Estimates for ideal, clean interfaces

estimated r2SCAN+rVV10 predicts that a film of tantalum nitride (11-20) (P-62m) on wurtzite-derived Mg2PN3(100) (remark: this method failed a lab check: work of separation) has a work of separation of 0.9 J/m². estimated r2SCAN+rVV10 gives a film of ZrSi2-type hafnium digermanide (021) on L12 ThRh3(110) a work of separation of 4.2 J/m². estimated r2SCAN+rVV10 predicts that P63/mmc Ru(10-10) on I41/amd WB(001) has a work of separation of 5.3 J/m². estimated r2SCAN+rVV10 predicts that a film of hexagonal zinc(10-10) on cubic germanium(111) (remark: this method failed a lab check: work of separation) has a work of separation of 1.5 J/m². estimated r2SCAN+rVV10 gives a film of tetragonal Sr2Nb5O9(001) on cubic LaPb3(110) a work of separation of 1.3 J/m². estimated r2SCAN+rVV10 gives P4/nbm BaAl2Te4(100) on P-3m1 CaCd2Sb2(10-11) a work of separation of 0.3 J/m². estimated r2SCAN+rVV10 predicts that a film of orthorhombic dinickel germanide (001) on rhombohedral NaRhO2(10-14) (remark: this method failed a lab check: work of separation) has a work of separation of 2.1 J/m². estimated r2SCAN+rVV10 gives Pnma Sr2Si(001) on Immm Sr2PdO3(001) a work of separation of 0.9 J/m². estimated r2SCAN+rVV10 gives a film of tetragonal Mo3B2(110) on delafossite PtCoO2(01-12) a work of separation of 3.9 J/m². estimated r2SCAN+rVV10 gives Pnnm CrB4(101) on Fm-3m ScSe(100) a work of separation of 2 J/m². estimated r2SCAN+rVV10 gives a film of tetragonal SrGa4(101) on cubic LaMg(100) a work of separation of 2.6 J/m². estimated r2SCAN+rVV10 gives aluminum(001)/tungsten disilicide (101) (molybdenum disilicide structure) (remark: this method has passed no lab check, and failed one on pairs that react) a work of separation of 2.7 J/m². estimated r2SCAN+rVV10 gives P4/mmm NbIr(100) on I4/mmm Hf3Te2(001) a work of separation of 2.1 J/m². estimated r2SCAN+rVV10 predicts that a film of tetragonal Nb3Si2(110) on rhombohedral Ti5Al2C3(0001) has a work of separation of 4.1 J/m². estimated r2SCAN+rVV10 gives a film of tetragonal MnIr(110) on rhombohedral RbDyO2(10-14) (remark: this method failed a lab check: work of separation) a work of separation of 2 J/m². estimated r2SCAN+rVV10 gives a film of monoclinic zirconium tritelluride (001) on hcp osmium(0001) a work of separation of 1.7 J/m².